Neural-network predictions (not simulated directly):

At the ML-r2SCAN level, the (131) face of Sc<sub>7</sub>InSn<sub>3</sub>Pt<sub>6</sub> (Cmcm) shows a work function φ of 3.87 eV. At the ML-r2SCAN level, an amorphous SiO<sub>2</sub>–HfO<sub>2</sub> dielectric stack incorporating a layer of Bi–Ca–O with cation fractions of 50% Bi and 50% Ca (remark: a learned potential made the glass; this method failed a lab check; the HfO2 is largely crystalline) shows a threshold voltage shift ΔV<sub>th</sub> of -0.878 V. According to ML-r2SCAN+U, V<sub>Se</sub><sup>0</sup> in NaCrSi<sub>2</sub>Se<sub>6</sub> (C2/c) (under selenium-rich conditions) has a formation energy E<sub>f</sub> of 1.97 eV. At the ML-r2SCAN level, PuMn<sub>6</sub>Si<sub>2</sub>Ni<sub>10</sub> (P6<sub>3</sub>/mcm) shows an incompressibility of 157 GPa. According to ML-r2SCAN, an amorphous SiO<sub>2</sub>–HfO<sub>2</sub> dielectric stack incorporating a layer of Dy–Yb–O with cation fractions of 75% Dy and 25% Yb (remark: a learned potential made the glass; this method failed a lab check; the HfO2 is largely crystalline) has a threshold voltage shift ΔV<sub>th</sub> of -0.368 V. At the ML-r2SCAN level, Hf3Ge2 on ZnO(10-10) shows a specific interfacial energy of -2.28 J m⁻². According to ML-r2SCAN, largely disordered AlTc on amorphous ZrO<sub>2</sub> (remark: a learned potential made the glass) has an unrelaxed W<sub>sep</sub> of 2.83 J m⁻². At the ML-r2SCAN+rVV10 with HSE06 band edges level, Pmmn Cu3Ge(001) on I41/amd TbPO4(100) (remark: this method failed a lab check; 4f levels left out) shows an electron Schottky barrier of 3.59 eV. At the ML-r2SCAN, averaged at 300 K, over all directions level, BaGd<sub>4</sub>ZnO<sub>8</sub> (P3<sub>1</sub>12) shows a ⟨m<sub>h</sub>*⟩ of 4.8 m0. At the ML-DD-RSH-CAM level, N<sub>Se</sub> in Na<sub>2</sub>InBSe<sub>4</sub> (I-4) (remark: further charges may be stable) shows a (0/-) CTL above the VBM of 1.29 eV. At the ML-HSE06 + SOC level, the junction between Al<sub>x</sub>Ga<sub>1−x</sub>As (x = 0.25) and In<sub>0.125</sub>Al<sub>0.625</sub>Ga<sub>0.25</sub>As<sub>0.5</sub>Sb<sub>0.5</sub>, coherently strained to (001)-oriented InP (remark: this method failed a lab check) shows a valence band offset of Al<sub>0.25</sub>Ga<sub>0.75</sub>As with respect to In<sub>0.125</sub>Al<sub>0.625</sub>Ga<sub>0.25</sub>As<sub>0.5</sub>Sb<sub>0.5</sub> of -0.12 eV. At the ML-r2SCAN+rVV10 level, K<sub>8</sub>Sr<sub>8</sub>BiV<sub>7</sub>O<sub>32</sub> (P1) shows a r2SCAN-BTE orientationally averaged lattice thermal conductivity at 300 K in the isotopically pure limit of 0.93 W/(m·K).